Estimated by a model fitted to DFT

Formula, Theory, Remark, Ideal work of separation [J m⁻²]
I41/amd Mo2N(001) on P6222 TaGe2(0001), ML-estimated r2SCAN+rVV10, -, 3.44
orthorhombic W2C(010) on hexagonal CdBr2(0001), ML-estimated r2SCAN+rVV10, this method failed a lab check: work of separation, 1.06
orthorhombic MoP2(010) on hexagonal AlN(10-10), ML-estimated r2SCAN+rVV10, this method failed a lab check: work of separation, 1.88
cubic Ta3Al2C(100) on orthorhombic CsO(011), ML-estimated r2SCAN+rVV10, this method failed a lab check: work of separation, 0.96
monoclinic Pt3Si(11-1) on monoclinic MoO2(100), ML-estimated r2SCAN+rVV10, -, 2.3
tetragonal SnO(001) on rhombohedral Bi2Te3(0001), ML-estimated r2SCAN+rVV10, -, 0.26
hexagonal Co(0001) on cubic YNi2(100), ML-estimated r2SCAN+rVV10, -, 3.47
R-3m LiPb(10-11) on Pm-3m NdZn(100), ML-estimated r2SCAN+rVV10, -, 2.09
trigonal Ti2O(10-10) on cubic Li(100), ML-estimated r2SCAN+rVV10, -, 1.91
orthorhombic PtGe(001) on cubic FeCo(110), ML-estimated r2SCAN+rVV10, -, 2.88
hexagonal AlB2(10-11) on orthorhombic Au2O3(100), ML-estimated r2SCAN+rVV10, this method failed a lab check: work of separation, 5.2
hexagonal Nb3Te4(10-10) on tetragonal W2B(101), ML-estimated r2SCAN+rVV10, -, 2.45
hexagonal NbSi2(10-11) on hexagonal Sr(10-10), ML-estimated r2SCAN+rVV10, -, 2.25
P6322 Ni3N(0001) on P63/mmc TlInS2(0001), ML-estimated r2SCAN+rVV10, this method failed a lab check: work of separation, 1.01
Ti(0001) on a TiC(001) (rock salt structure) substrate, ML-estimated r2SCAN+rVV10, "this method has passed no lab check, and failed one on pairs that react", 3.93
Zn(0001) on a WB(110) (α-MoB structure) substrate, ML-estimated r2SCAN+rVV10, "this method has passed no lab check, and failed one on pairs that react", 2.14
orthorhombic SiSe2(110) on hexagonal YCuO2(11-22), ML-estimated r2SCAN+rVV10, -, 0.53
I-42m Cu2HgSiTe4(001) on Fd-3m Si(100), ML-estimated r2SCAN+rVV10, -, 1.18
tetragonal Ir3Si(001) on tetragonal Ca4As2O(001), ML-estimated r2SCAN+rVV10, this method failed a lab check: work of separation, 2.06
hexagonal SrPd5(0001) on monoclinic Ni5Ge3(100), ML-estimated r2SCAN+rVV10, -, 3.4
tetragonal BaNb7O9(001) on hexagonal LaSeF(10-12), ML-estimated r2SCAN+rVV10, this method failed a lab check: work of separation, 1.24
P4/mmm Sr2Nb5O9(001) on Fm-3m YSb(100), ML-estimated r2SCAN+rVV10, -, 0.88
cubic Pt(111) on rhombohedral Ge4As2Te7(0001), ML-estimated r2SCAN+rVV10, this method failed a lab check: work of separation, 1.69
P63/mmc Ti(0001) on C2/m CuAl(001), ML-estimated r2SCAN+rVV10, -, 3.78